A fitted model's guesses for real and hypothetical materials.

ML-r2SCAN+rVV10 with HSE06 band edges run on orthorhombic CdZnSe2 (space group #31), chromium atom occupying a cadmium lattice site (remark: further charges may be stable) finished: transition level above valence band (+1/0) = 0.6 eV
ML-hybrid DFT (HSE06) run on C12H16CaN2O8 (space group C2/m) finished: estimated band gap = 4.4 eV